amorphous N53Hf40Ba7 oxide by ML-r2SCAN (remark: a learned potential made the glass) -> low-frequency dielectric constant 11.7
Ag6GeO4(SO4) (space group I41/amd), Ag and Ge on each other's sites, charge: 0 by ML-r2SCAN -> formation energy of a close antisite pair 5.19 eV